1. Ca5GaSn2 (No. 140): ML-DFT (r2SCAN) lowest plasma frequency 1.26 eV